Surrogate-model predictions

Crystal  Space group  Case  Method  Result
Co  P63/mmc  N_i, hcp  ML-predicted r2SCAN  long-range migration barrier 1.19 eV
zinc-blende InP  F-43m  Si-on-In substitution with Te substituting for P as its nearest neighbour  ML-HSE06  equilibrium binding energy at mid-gap -0.44 eV